## In0.625Al0.375As0.3125P0.6875/Zn0.4375Cd0.3125Mg0.25Se on Zn0.625Cd0.375Se(001)
ML-HSE06 with spin–orbit coupling results
remark: this method failed a lab check
hole barrier from In0.625Al0.375As0.3125P0.6875 into Zn0.4375Cd0.3125Mg0.25Se: 0.62 eV

## amorphous Fe60Co32B4Zr4
ML-r2SCAN meta-GGA results
remark: a learned potential made the glass; the modulus is about 15% above a fully relaxed glass's
Young's modulus: 150 GPa

## Zn3SeS2 (Cc), Pd on Zn's site
ML-r2SCAN with HSE06 band edges results
remark: further charges may be stable
(0/-1) acceptor level above the valence band: 1.66 eV

## MgRh2PtB (P4/mmm), (112) surface
ML-r2SCAN meta-GGA results
WF: 4.81 eV

## Hf2Au3NaO6(100) surface (C2/m, No. 12)
ML-r2SCAN meta-GGA results
ionization potential (IP): 5.13 eV

## film of Rb2ZnCl4(001) on InGaAs2(001) [zincblende (100)]
ML-r2SCAN+rVV10 results
remark: this method failed a lab check
ideal work of separation: 0.32 J m-2

## monolayer SnSe on TiSe2
ML-r2SCAN+rVV10 with HSE06 band edges results
remark: this method failed a lab check
Schottky barrier Φ_n: 1.54 eV

## In0.6875Ga0.3125As0.1875P0.8125/Al0.625Ga0.375As0.4375Sb0.5625 on AlAs0.5625P0.4375(001)
ML-HSE06 with spin–orbit coupling results
remark: this method failed a lab check
electron barrier from In0.6875Ga0.3125As0.1875P0.8125 into Al0.625Ga0.375As0.4375Sb0.5625: 0.14 eV

## Ta76Co14Ti10 metallic glass
ML-r2SCAN meta-GGA results
remark: a learned potential made the glass
formation energy per atom (E_form): 0.10 eV per atom

## film of CsO(011) on AsS2(100)
ML-r2SCAN+rVV10 results
remark: this method failed a lab check
ideal work of separation: 0.36 J m-2

## Mo(110)/YTaO4(010) (M′-fergusonite structure) interface
ML-r2SCAN+rVV10 with HSE06 band edges results
Schottky barrier Φ_n: 1.11 eV

## Sr2Ni2ZrS5 (C2/m)
ML-r2SCAN meta-GGA results
estimated E_g: 0.00 eV